thallium lead chloride (TlPb₅Cl₁₁) (C2/m, #12) by ML-r²SCAN+rVV10 → F_vib(100 K) 8.8 meV atom⁻¹
La-Cu-Ga compound La₄Cu₁₂Ga (Im3̄m, #229) by ML-r²SCAN → bulk modulus B 89 GPa